{"formula": "Re2Nd3O9", "sg": "P-1, triclinic", "xc": "ML-DFT-r2SCAN", "effective mass of a hole (m*h) [m₀]": 5.6}